Machine-learning estimates, not calculations

wurtzite GaN, complex of Hf replacing a Ga atom and O at a N site by estimated HSE06 → binding energy, neutral complex from neutral partners -0.25 eV
rutile SnO2 (P42/mnm), La_Sn-Cr_i pair by surrogate HSE06 → binding energy (positive if they attract) (La_Sn(-1) + Cr_i(+3) → La_Sn–Cr_i(+2)) 1.72 eV
germanium, N_Ge-Li_i complex by ML-HSE06 → binding energy (positive if they attract) (N_Ge(-1) + Li_i(+1) → N_Ge–Li_i(0)) 0.98 eV
tetragonal GeO2, N interstitial in the first coordination shell of F substituting for O by estimated HSE06 → binding energy (positive if they attract) (F_O(+1) + N_i(-1) → F_O–N_i(0)) 1.14 eV
cubic Y2O3 (Ia-3), extra, interstitial Na atom beside As on the Y site by estimated HSE06 → Fermi-level-dependent binding energy at the conduction band's bottom 1.71 eV
2H-MoS2 (P63/mmc), Cu_Mo-Hf_Mo pair by ML-HSE06 → pair binding energy (Cu_Mo(-1) + Hf_Mo(-1) → Cu_Mo–Hf_Mo(-2)) 0.39 eV
α-Al2O3, F on O's site next to interstitial Na by estimated HSE06 → energy released by the reaction F_O(-1) + Na_i(-1) → F_O–Na_i(-2) 1.4 eV
alpha-SnO (P4/nmm), C at a Sn site paired with interstitial Na by ML-HSE06 → binding energy with the Fermi level at mid-gap 0.61 eV
hafnon, HfSiO4, O_Si-Zn_Si complex by ML-HSE06 → energy released by the reaction O_Si(-4) + Zn_Si(-2) → O_Si–Zn_Si(-6) -1.87 eV
rhombohedral LaAlO3 (R-3c), Cd_Al substitution next to Sc substituting for La by ML-predicted HSE06 → binding energy of the neutral pair 0.37 eV
monoclinic HfO2, V_Hf-N_i pair by ML-HSE06 → binding energy (positive if they attract) (between neutral defects) 4.99 eV
bixbyite In2O3 (Ia-3), complex of a hydrogen atom at an interstitial site and a hydrogen interstitial by ML-predicted HSE06 → binding energy (positive if they attract) (H_i(+1) + H_i(+1) → H_i–H_i(+2)) -0.28 eV
beta-Si₃N₄, vanadium interstitial defect complexed with a substitutional zirconium impurity at the silicon site by surrogate HSE06 hybrid DFT → association energy (neutral pair from neutral constituents, energy cost of separating the pair) 1.11 eV
monoclinic ZrO2, Ge on Zr's site next to Sn on Zr's site by ML-estimated HSE06 → fixed-charge binding energy for Ge_Zr(-2) + Sn_Zr(0) → Ge_Zr–Sn_Zr(-2) 0.17 eV
zinc-blende GaSb (F-43m), P substituting for Ga and one N atom in place of a host Sb atom on neighbouring sites by estimated HSE06 → pair binding energy for a Fermi level at the valence band's top -0.15 eV
4H-SiC, Au on Si's site next to interstitial C by surrogate HSE06 → binding energy of the complex formed via Au_Si(-2) + C_i(0) → Au_Si–C_i(-2) 2.03 eV
beta-Ga2O3, As_O substitutional defect as a nearest neighbour of one As atom in place of a host Ga atom by ML-estimated HSE06 → binding energy (positive if they attract) (As_Ga(0) + As_O(-1) → As_Ga–As_O(-1)) 0.89 eV
ZB GaAs, beryllium at a gallium site paired with substitutional tellurium on the arsenic sublattice by surrogate HSE06 → pair binding energy for a Fermi level at the conduction band's bottom 0.48 eV
diamond cubic Si (Fd-3m), Ag on Si's site next to interstitial Si by surrogate HSE06 → Fermi-level-dependent binding energy at mid-gap 3.01 eV
c-BN, Na on B's site next to interstitial N by ML-estimated HSE06 → energy released by the reaction Na_B(+1) + N_i(+2) → Na_B–N_i(+3) 2.86 eV
wurtzite AlN, Sr on Al's site next to interstitial Co by ML-predicted HSE06 → binding energy (positive if they attract) (between neutral defects) 4.33 eV
zinc-blende SiGe (F-43m), nearest-neighbour pair of a single N atom replacing Si and P substituting for Si, an ordered alloy by ML-estimated HSE06 → neutral-state association energy 0.93 eV
MgO (Fm-3m), Be_i-H_i complex by estimated HSE06 → binding energy (positive if they attract) (between neutral defects) 2.51 eV
InGaZnO4 (P2/m), Mg on the Zn sublattice and Se on the O sublattice on neighbouring sites, an ordered alloy by ML-estimated HSE06 → defect-pair binding energy for Mg_Zn(0) + Se_O(0) → Mg_Zn–Se_O(0) -0.15 eV